formula	theory	remark	work of separation [J/m²]
Pt(111) on Nb2C(01−12) (anti-CdI2 structure)	ML-r2SCAN+rVV10	this method failed a lab check	4.6
interface between NiAl (110) and ReB2 (10−10)	ML-r2SCAN+rVV10	this method failed a lab check	4.0